Machine-learning estimates, not calculations

I41/a BaWO4(112) on Fd-3m Si(100)
functional: ML-estimated r²SCAN+rVV10
work of separation W$_{sep}$: 1 J/m²

Pm-3n V3Sn(100) on P-3m1 La2O2S(0001)
functional: ML-estimated r²SCAN+rVV10
remark: this method failed a lab check: work of separation
work of separation W$_{sep}$: 1.6 J/m²

Im-3m Cr(100) on P63/mmc MoSe2(0001)
functional: ML-estimated r²SCAN+rVV10
remark: this method failed a lab check: work of separation
work of separation W$_{sep}$: 1.2 J/m²

Pm-3m YMg(100) on Pnma NaMgF3(010)
functional: ML-estimated r²SCAN+rVV10
remark: this method failed a lab check: work of separation
work of separation W$_{sep}$: 1.3 J/m²

film of Fm-3m Li$_2$S (110) on P6$_3$mc PbI$_2$ (0001) [4H polytype]
functional: ML-estimated r²SCAN+rVV10
work of separation W$_{sep}$: 0.2 J/m²

film of Fm-3m Rh (111) on C2/m BiS$_2$ (10-1)
functional: ML-estimated r²SCAN+rVV10
remark: this method failed a lab check: work of separation
work of separation W$_{sep}$: 2.5 J/m²

film of P-6m2 TaN (10-11) on R-3m PdCoO$_2$ (01-12)
functional: ML-estimated r²SCAN+rVV10
work of separation W$_{sep}$: 3.9 J/m²

film of Pnnm FeP$_2$ (101) on I4$_1$/amd BaCu$_2$O$_2$ (001)
functional: ML-estimated r²SCAN+rVV10
work of separation W$_{sep}$: 1.7 J/m²

Ca(111) on NaCl(001) (rock salt structure)
functional: ML-estimated r²SCAN+rVV10
remark: this method failed a lab check: a work of adhesion's change between two substrates
work of separation W$_{sep}$: 0.2 J/m²

film of Fm-3m HfN (100) on P4/nmm CaHI (001)
functional: ML-estimated r²SCAN+rVV10
remark: this method failed a lab check: work of separation
work of separation W$_{sep}$: 0.5 J/m²

film of Fm-3m LuS (100) on P4/nmm SrHBr (001)
functional: ML-estimated r²SCAN+rVV10
remark: this method failed a lab check: work of separation
work of separation W$_{sep}$: 0.3 J/m²

film of Pm-3m LuMg (111) on I-42d AgGaTe$_2$ (110)
functional: ML-estimated r²SCAN+rVV10
remark: this method failed a lab check: work of separation
work of separation W$_{sep}$: 2.4 J/m²

film of P-62m Pd$_2$Si (11-21) on Fm-3m Co (100)
functional: ML-estimated r²SCAN+rVV10
work of separation W$_{sep}$: 3.8 J/m²

film of P6$_3$/mmc Ru (10-11) on P6$_2$22 TaGe$_2$ (10-10)
functional: ML-estimated r²SCAN+rVV10
work of separation W$_{sep}$: 4.6 J/m²

film of F-43m AlAs (110) on Fm-3m CrN (100)
functional: ML-estimated r²SCAN+rVV10
work of separation W$_{sep}$: 1 J/m²

film of Cmcm NiB (010) on Pm-3m ScAl$_3$ (100)
functional: ML-estimated r²SCAN+rVV10
work of separation W$_{sep}$: 3.6 J/m²

P-3m1 ZrTe2(0001) on P63/mmc Cd(10-10)
functional: ML-estimated r²SCAN+rVV10
work of separation W$_{sep}$: 0.6 J/m²

film of I4$_1$/amd Mo$_2$N (001) on C2/m TiO (201)
functional: ML-estimated r²SCAN+rVV10
work of separation W$_{sep}$: 2.9 J/m²

film of Pbam Ru$_5$Si$_3$ (110) on Fm-3m Mg$_2$Si (110)
functional: ML-estimated r²SCAN+rVV10
remark: this method failed a lab check: work of separation
work of separation W$_{sep}$: 3.1 J/m²

film of Fm-3m PtIn$_2$ (111) on R-3m NaLuS$_2$ (0001)
functional: ML-estimated r²SCAN+rVV10
remark: this method failed a lab check: work of separation
work of separation W$_{sep}$: 0.6 J/m²

film of I-42m Zr$_3$GeO$_8$ (001) on P4/nmm BaHBr (001)
functional: ML-estimated r²SCAN+rVV10
work of separation W$_{sep}$: 0.4 J/m²

film of I4/mcm Ta$_5$Si$_3$ (211) on Fm-3m AcH$_2$ (111)
functional: ML-estimated r²SCAN+rVV10
work of separation W$_{sep}$: 2 J/m²

film of Pm-3m ThRh$_3$ (100) on Fm-3m SrCl$_2$ (110)
functional: ML-estimated r²SCAN+rVV10
remark: this method failed a lab check: work of separation
work of separation W$_{sep}$: 0.9 J/m²

Ti-ended Ti$_3$SiC$_2$ (0001)/Zn (0001) interface
functional: ML-estimated r²SCAN+rVV10
remark: this method has passed no lab check, and failed one on pairs that react
work of separation W$_{sep}$: 3.4 J/m²

film of Pnma NiSi (001) on R-3m NaTlO$_2$ (10-14)
functional: ML-estimated r²SCAN+rVV10
remark: this method failed a lab check: work of separation
work of separation W$_{sep}$: 2.5 J/m²

film of Pm-3m ScPd$_3$ (111) on Fm-3m Pb (111)
functional: ML-estimated r²SCAN+rVV10
work of separation W$_{sep}$: 2.2 J/m²

film of Pm-3m Rb$_3$AuO (110) on F-43m GaP (110)
functional: ML-estimated r²SCAN+rVV10
work of separation W$_{sep}$: 0.5 J/m²

film of Fd-3m YPt$_2$ (110) on P6$_3$/mmc MoS$_2$ (0001)
functional: ML-estimated r²SCAN+rVV10
remark: this method failed a lab check: work of separation
work of separation W$_{sep}$: 1.4 J/m²

Fm-3m CaO(100) on P42/mnm MgSb2O6(101)
functional: ML-estimated r²SCAN+rVV10
work of separation W$_{sep}$: 1 J/m²

W$_2$B (101)/Pd (001) interface
functional: ML-estimated r²SCAN+rVV10
remark: this method has passed no lab check, and failed one on pairs that react
work of separation W$_{sep}$: 5.1 J/m²

film of Cmcm Nb$_2$B$_3$ (010) on P4/mbm V$_3$B$_2$ (100)
functional: ML-estimated r²SCAN+rVV10
work of separation W$_{sep}$: 5.5 J/m²

film of P6/mmm YCu$_5$ (10-10) on P4/nmm PrOCl (001)
functional: ML-estimated r²SCAN+rVV10
remark: this method failed a lab check: work of separation
work of separation W$_{sep}$: 0.7 J/m²